Estimated by a model fitted to DFT

Na (100)/Ti₃Al (0001) by ML-r2SCAN+rVV10 -> ideal work of separation 1.2 J/m2
P63/mmc TiSe(10-10) on Pm-3m TmAu(100) by ML-r2SCAN+rVV10 -> ideal work of separation 2.1 J/m2
Zr₂InN (0001)/AcH₂ (111) by ML-r2SCAN+rVV10 -> ideal work of separation 1.9 J/m2
Ni (100)/TiSi₂ (001) (Fddd) by ML-r2SCAN+rVV10 -> ideal work of separation 5 J/m2